Estimates, from a fitted model

ML-estimated energy gap [eV]
ZnCuSbSe$_3$ 1.15
CrB2(SrO2)6 2.50
Ca2AgBiS4 1.61
Sn$_2$H$_{12}$Cu$_4$Cl$_2$O 3.11
Ca$_2$Sb$_2$S$_3$O$_2$ 2.20
CsPrBe$_2$TeF$_6$ 4.13
K5OsO6 1.00
LiGdSe2 2.68